Machine-learning estimates, not calculations

crystal & symmetry & case & theory & remark & result \\
\hline
zincite (ZnO) & - & Zn-site In neighboring Zn-site Ni & ML-estimated HSE & - & pair binding energy (In$_{\mathrm{Zn}}^{+}$ + Ni$_{\mathrm{Zn}}^{0}$ → (In$_{\mathrm{Zn}}$–Ni$_{\mathrm{Zn}}$)$^{+}$, positive if bound) -0.03 eV \\
monoclinic HfO$_{2}$ & - & Hf-site Mo neighboring Hf-site Sn & estimated HSE & shallow levels aren't counted & (2-/0) level's depth below the conduction band minimum 1.2 eV \\
theta-Al2O3 & C2/m & Ga on Al's site next to Ta on Al's site & ML-HSE & shallow levels aren't counted & (0/+) level relative to the valence band maximum 4.93 eV \\
4H-SiC & P63mc & I on Si's site next to vanadium (V, which isn't a vacancy) on Si's site & ML-predicted HSE & shallow levels aren't counted & (+/2+) level's depth below the conduction band minimum 1.64 eV \\
beta-Ga2O3 & C2/m & C on Ga's site next to S on O's site & surrogate HSE & - & pair binding energy (C$_{\mathrm{Ga}}^{+}$ + S$_{\mathrm{O}}^{0}$ → (C$_{\mathrm{Ga}}$–S$_{\mathrm{O}}$)$^{+}$, positive if bound) 1.08 eV \\
baddeleyite (ZrO$_{2}$) & - & Zr-site Cd neighboring Zr-site La & surrogate HSE & - & pair binding energy (Cd$_{\mathrm{Zr}}^{+}$ + La$_{\mathrm{Zr}}^{+}$ → (Cd$_{\mathrm{Zr}}$–La$_{\mathrm{Zr}}$)$^{2+}$, positive if bound) 0.75 eV \\
HfZrO4 & Pc & Ba on Hf's site next to Si on O's site, an ordered alloy & ML-estimated HSE & - & pair binding energy (E$_{F}$ at the CBM, positive if bound) -0.56 eV \\
zinc-blende GaAs & F-43m & F on As's site next to Sc on Ga's site & ML-predicted HSE & shallow levels aren't counted & (0/2+) level relative to the valence band maximum 0.64 eV \\
wurtzite GaN & - & Ga-site Ca neighboring interstitial vanadium & surrogate HSE & - & pair binding energy (Ca$_{\mathrm{Ga}}^{-}$ + vanadium$_{\mathrm{i}}^{+}$ → (Ca$_{\mathrm{Ga}}$–vanadium$_{\mathrm{i}}$)$^{0}$, positive if bound) 0.93 eV \\
diamond cubic Si & - & As substitutional neighboring a Pd substitutional & estimated HSE & shallow levels aren't counted & (0/+) level's depth below the conduction band minimum 0.59 eV \\
C & Fd-3m & N on C's site next to interstitial vanadium (V, which isn't a vacancy) & ML-estimated HSE & - & pair binding energy (N$_{\mathrm{C}}^{+}$ + vanadium$_{\mathrm{i}}^{+}$ → (N$_{\mathrm{C}}$–vanadium$_{\mathrm{i}}$)$^{2+}$, positive if bound) 0.6 eV \\
rutile TiO$_{2}$ & P4$_{2}$/mnm & O-site Se neighboring interstitial Be & ML-HSE & shallow levels aren't counted & (6+/7+) level's depth below the conduction band minimum 3.21 eV \\
SnO$_{2}$ & P4$_{2}$/mnm & interstitial H diffusion, rutile, singly negative & ML-r²SCAN & - & migration barrier 0.67 eV \\
diamond-cubic Ge & - & Ag–vacancy pair & ML-estimated HSE & shallow levels aren't counted & (3-/2-) level relative to the valence band maximum 0.66 eV \\